Machine-learning estimates for real and hypothetical materials (not first-principles results)

Ta2V3Si4 (P21/c)
functional: ML-r²SCAN
shear modulus: 119 GPa

4H-SiC/Hf0.9Sc0.1O1.95 interface
functional: ML-r²SCAN with hybrid band edges
remark: a learned potential made the glass; this method failed a lab check
electron barrier: 0.86 eV

amorphous Zr75Si25 oxide
functional: ML-r²SCAN
remark: a learned potential made the glass
static dielectric constant: 17.3

Sn(100) contact to 1L-PdS2
functional: ML-r²SCAN+rVV10 with HSE06 band edges
remark: this method failed a lab check
electron barrier: 0.48 eV